Crystal  Space group  Method  Estimated band gap [eV]
trigonal Pd₂PbAs₂O₆  P3̄m1  ML-HSE  2.4
triclinic Si₈BC₆N  P1  ML-HSE  1.5
triclinic SrPbAl₄O₂(BO₃)₄  P1̄  ML-HSE  5.9
Ru2TiSi  P4/mmm  ML-HSE  0.1
Mg3Se2S  Pc  ML-HSE06+D3  4.0
monoclinic TlCu(SeO₄)(OH)  P2₁/m  ML-HSE  3.9
orthorhombic VW₄O₁₂  Immm  ML-HSE  0.0
rhombohedral Cu₂MnGaS₄  R3  ML-HSE  0.0
monoclinic Ba₇FeMo₄V₄O₂₄  C2  ML-HSE  1.1
orthorhombic KCu₂PS₄  Pmn2₁  ML-HSE06 with spin-orbit coupling  2.8
Cs2UI2Br4  I4/mmm  ML-HSE  3.0
Cu2Be4TeS5  Cm  ML-GW (G₀W₀@r2SCAN)  1.5